{"formula": "C4H12Si", "sg": "No. 62", "case": "aluminum substitutional on carbon", "xc": "ML-hybrid DFT (HSE06)", "remark": "further charges may be stable", "E_CBM - E(−1/0) [eV]": 2.43}